# Learned estimates of DFT results (not simulated directly)

With ML-r2SCAN with HSE06 band edges, we obtain for CoZn13 on ZnO(0001) (remark: this method failed a lab check) a Schottky barrier to the conduction band of 0.03 eV.
Calculations on LiCdCuSn<sub>2</sub>GeSe<sub>6</sub> (space group P1, #1) with ML-r2SCAN yield a lattice contribution to the thermal conductivity at 300 K (directional average, single isotope per element, r2SCAN + BTE) of 1.32 W/(m·K).
With ML-r2SCAN+rVV10, we obtain for UI2Cl (space group P3_221) a hole effective mass of 16.5 mₑ.
Calculations on Ca<sub>2</sub>PuO<sub>4</sub> (space group I-4, #82) with ML-r2SCAN yield a hole effective mass of 9.5 mₑ.
Calculations on a tetragonal CdSnP<sub>2</sub> (110)/tetragonal ZnGeAs<sub>2</sub> (101) junction with ML-r2SCAN+rVV10 (remark: this method failed a lab check) yield a work per unit area to separate the interface into two free surfaces of 0.93 J/m^2.
Calculations on Mo<sub>3</sub>TeGe<sub>4</sub> (space group P222<sub>1</sub>, #17) with ML-PBEsol yield a shear modulus of elasticity of 95 GPa.
With ML-r2SCAN+rVV10, we obtain for RbBaHgBi (space group F-43m) an average linear thermal expansion coefficient at 300 K of 25.6 ppm/K.
With ML-r2SCAN, we obtain for a-Fe<sub>0.56</sub>P<sub>0.23</sub>B<sub>0.21</sub> (remark: a learned potential made the glass) a mass density of 6.39 g/cm³.
Calculations on the Hg<sub>0.0625</sub>Cd<sub>0.9375</sub>S<sub>0.75</sub>Te<sub>0.25</sub>/In<sub>0.4375</sub>Al<sub>0.5625</sub>As<sub>0.625</sub>Sb<sub>0.375</sub> interface, pseudomorphic on InAs(001) with ML-HSE06 + SOC (remark: this method failed a lab check) yield a conduction band offset (In<sub>0.4375</sub>Al<sub>0.5625</sub>As<sub>0.625</sub>Sb<sub>0.375</sub> relative to Hg<sub>0.0625</sub>Cd<sub>0.9375</sub>S<sub>0.75</sub>Te<sub>0.25</sub>) of 0.58 eV.
Calculations on CdZnGe<sub>2</sub>As<sub>4</sub> (space group I-4, #82) with ML-r2SCAN+rVV10 (remark: without LO-TO splitting) yield a highest Γ-point phonon frequency of 273 cm^-1.
Calculations on a film of cubic KMgF<sub>3</sub> (110) on monoclinic ZnV<sub>2</sub>O<sub>6</sub> (10-1) with ML-r2SCAN+rVV10 with HSE06 band edges yield a valence band offset (KMgF<sub>3</sub> relative to ZnV<sub>2</sub>O<sub>6</sub>) of -2.78 eV.
With ML-r2SCAN, we obtain for SrLi<sub>4</sub>SiAs<sub>3</sub> (space group Pcca, #54) (remark: without LO-TO splitting) a highest Γ-point phonon frequency of 498 cm^-1.
Calculations on a-Sr<sub>0.47</sub>C<sub>0.32</sub>H<sub>0.14</sub>N<sub>0.07</sub> (density 2.369 g/cm³) with ML-r2SCAN+rVV10 (remark: a learned potential made the glass) yield a tensile modulus of 47.2 GPa.
With ML-r2SCANh, we obtain for K<sub>2</sub>Ti<sub>6</sub>O<sub>13</sub> (space group C2/m, #12) a clamped-ion dielectric permittivity ε(∞) of 4.49.
With ML-r2SCAN, we obtain for the Ga–Ti exchange defect in Ti<sub>3</sub>Ga (space group P6<sub>3</sub>/mmc, #194) (charge: 0) a formation energy of a close antisite pair of 1.38 eV.
With ML-r2SCAN+rVV10, we obtain for a rhombohedral CaPtF<sub>6</sub> (01-12)/triclinic In<sub>4</sub>Sn<sub>3</sub>O<sub>12</sub> (001) junction (remark: this method failed a lab check) a work per unit area to separate the interface into two free surfaces of 0.86 J/m^2.